Estimated by a model fitted to DFT

carbon (C) in Fd3̄m, cubic, chlorine-sulfur pair (ClC–SC) | ML-HSE06 (remark: shallow levels aren't counted) | transition level above valence band (+3/+2) 0.94 eV
4H-silicon carbide in P6₃mc, hexagonal, fluorine-nitrogen pair (Fᵢ–Nᵢ) | ML-predicted HSE06 (remark: shallow levels aren't counted) | transition level above valence band (0/-1) 2.01 eV
molybdenite (molybdenum disulfide) in P6₃/mmc, hexagonal, tungsten-chromium pair (W_Mo–Crᵢ) | ML-predicted HSE06 | binding energy (positive if they attract) (between neutral defects) 0.06 eV
CuAu-type In₀.₅Ga₀.₅As, magnesium-hydrogen pair (Mg_Ga–Hᵢ), chemically ordered alloy | ML-HSE06 | binding energy (positive if they attract) (between neutral defects) 1.18 eV
m-hafnium oxide, selenium-copper pair (Se_O–Cuᵢ) | estimated HSE06 | binding energy (positive if they attract) (Se_O(+4) + Cu_i(+2) → Se_O–Cu_i(+6)) -1.38 eV
α-alumina in R3̄c, rhombohedral, iron-titanium pair (FeAl–TiAl) | estimated HSE06 | binding energy (positive if they attract) (Fe_Al(+1) + Ti_Al(+1) → Fe_Al–Ti_Al(+2)) -0.31 eV
magnesium oxide (MgO), carbon-nitrogen pair (C_O–Nᵢ) | estimated HSE06 | binding energy (positive if they attract) (C_O(+4) + N_i(+1) → C_O–N_i(+5)) 2.23 eV
monoclinic zirconia, sulfur-carbon pair (S_O–Cᵢ) | surrogate HSE06 | binding energy (positive if they attract) (S_O(+2) + C_i(+4) → S_O–C_i(+6)) -0.74 eV
gallium nitride (GaN), barium-oxygen pair (BaGa–ON) | ML-predicted HSE06 | binding energy (positive if they attract) (Fermi level at the valence band's top) 0.45 eV
diamond cubic Si in Fd-3m, Lu on Si's site next to interstitial K | ML-predicted HSE06 (remark: shallow levels aren't counted) | transition level above valence band (+1/0) 0.2 eV
wurtzite AlN in P63mc, Ga on N's site next to I on N's site | ML-estimated HSE06 (remark: shallow levels aren't counted) | transition level below conduction band (-1/-2) 0.53 eV
gallium phosphide (GaP), gallium-lanthanum pair (GaP–LaGa) | ML-predicted HSE06 | binding energy (positive if they attract) (between neutral defects) 0.34 eV
alpha-beryllium oxide, bromine-nickel pair (Br_O–Niᵢ) | ML-predicted HSE06 | binding energy (positive if they attract) (between neutral defects) 1.48 eV
Ge in Fd-3m, Ru migration by the vacancy mechanism, diamond-cubic, on Ge's site, paired with a vacancy of Ge, charge -2 | surrogate r²SCAN | migration barrier 1.39 eV
monoclinic gallium oxide, tungsten-beryllium pair (W_Ga–Beᵢ) | ML-HSE06 | binding energy (positive if they attract) (W_Ga(0) + Be_i(0) → W_Ga–Be_i(0)) 0.45 eV
TiO2 in P42/mnm, Si migration by the interstitial mechanism, rutile, charge 0 | ML-estimated r²SCAN | migration barrier 0.81 eV
alpha-quartz silica, fluorine-sulfur pair (FO–SO) | ML-HSE06 (remark: shallow levels aren't counted) | transition level above valence band (+2/+1) 0.49 eV
bixbyite In2O3 in Ia-3, K on In's site next to Mg on In's site | ML-HSE06 | binding energy (positive if they attract) (K_In(-1) + Mg_In(-1) → K_In–Mg_In(-2)) 0.36 eV
h-boron nitride in P6₃/mmc, hexagonal, titanium-titanium pair (TiB–TiB) | ML-HSE06 (remark: shallow levels aren't counted) | transition level above valence band (+2/+1) 1.67 eV
β-silicon nitride, diffusion of interstitial niobium, q=+1 | ML-predicted r²SCAN | migration barrier 0.74 eV
IGZO (InGaZnO₄) in P2/m, monoclinic, barium-cadmium pair (BaGa–CdIn), chemically ordered alloy | ML-predicted HSE06 | binding energy (positive if they attract) (Fermi level at the valence band's top) 0.31 eV
titanium nitride (TiN), vacancy-assisted diffusion of substitutional gallium on nitrogen sites | surrogate r²SCAN | migration barrier 3.57 eV
zinc oxide (ZnO), beryllium-beryllium pair (BeZn–BeZn) | ML-HSE06 (remark: shallow levels aren't counted) | transition level above valence band (+1/0) 0.39 eV
indium phosphide (InP), rhenium-hydrogen pair (Re_In–Hᵢ) | ML-estimated HSE06 | binding energy (positive if they attract) (Re_In(0) + H_i(+1) → Re_In–H_i(+1)) 0.69 eV